Estimated by a model fitted to DFT

ML-estimated HSE06 predicts that a defect pair of a vanadium interstitial and a Na-for-Mg substitution in MgO has a pair binding energy (positive if bound) for Na_Mg (q = -1) + vanadium_i (q = 0) ⇌ (Na_Mg-vanadium_i) (q = -1) of 0.24 eV.
ML-predicted HSE06 predicts that a Li atom occupying an Al site paired with interstitial Be in rhombohedral LaAlO3 has a binding energy with pair and constituents neutral of 9.15 eV.
ML-estimated HSE06 predicts that S substituting for O in the first coordination shell of substitutional Li on the In site in bixbyite In2O3 (Ia-3) has an energy lowering upon pairing, Li_In(+1) + S_O(+4) → Li_In–S_O(+5) of 5.58 eV.
surrogate HSE06 predicts that Al replacing a C atom next to As replacing a Si atom in 4H-SiC (P63mc) has a binding energy with the Fermi level at the valence band's top of -0.02 eV.
ML-HSE06 gives Cl on O's site next to interstitial Co in bixbyite Y2O3 an energy gain upon Cl_O(+1) + Co_i(+1) → Cl_O–Co_i(+2) of -0.12 eV.
ML-estimated HSE06 predicts that B occupying one Zn site and a single Ti atom replacing Zn side by side in wurtzite ZnO has a binding energy (positive if they attract) (Fermi level at the valence band's top) of -0.63 eV.
ML-estimated HSE06 predicts that the S_F-F_i complex in fluorite CaF2 has a binding energy (positive if they attract) (S_F(+3) + F_i(0) → S_F–F_i(+3)) of 3.23 eV.
ML-predicted HSE06 predicts that Cd on the Al sublattice as a nearest neighbour of Sc occupying one Al site in wurtzite AlN has a stabilization energy of the pair in Cd_Al(-1) + Sc_Al(0) → Cd_Al–Sc_Al(-1) of 0.03 eV.
surrogate HSE06 predicts that the Sb_B-V_B complex in bulk hexagonal BN has a defect-pair binding energy for Sb_B(0) + v_B(-2) → Sb_B–v_B(-2) of 2.8 eV.
estimated HSE06 gives substitutional La on the Ge sublattice paired with an O interstitial in germanium a binding energy for all-neutral constituents of 0.6 eV.
ML-predicted HSE06 gives Te on O's site next to a vacancy of O in monoclinic ZrO2 a binding energy of the pair in charge state +6 of -0.23 eV.
ML-estimated HSE06 predicts that Co on the C site next to In substituting for C in C (Fd-3m) has a pair binding energy for a Fermi level at the conduction band's bottom of -0.69 eV.
ML-predicted HSE06 gives a complex of beryllium on the tin site and a vacancy on the tin site in rutile SnO2 an equilibrium binding energy at the valence band's top of 1.98 eV.
surrogate HSE06 gives a nearest-neighbor pair of substitutional Zn on the Zr sublattice and Mg in place of one Hf atom in HfZrO4 (Pc) (an ordered alloy) a neutral-state association energy of 1.4 eV.
surrogate HSE06 gives substitutional Mn on the Hf sublattice next to substitutional S on the O sublattice in polar orthorhombic HfO2 a pair binding energy (Mn_Hf(-2) + S_O(0) → Mn_Hf–S_O(-2)) of 0.78 eV.
ML-predicted HSE06 predicts that the 1NN complex of the Sc-on-Zn substitution with the Ge_Zn substitutional defect in zinc-blende ZnS (F-43m) has a binding energy associated with Ge_Zn(0) + Sc_Zn(+1) → Ge_Zn–Sc_Zn(+1) of 0.29 eV.